ML-DFT (r2SCAN) gives an amorphous SiO2/HfO2 stack with an oxide layer whose cations are 75% magnesium and 25% tungsten (remark: a learned potential made the glass; this method failed a lab check; the HfO2 is largely crystalline) a shift in threshold voltage of -0.258 V.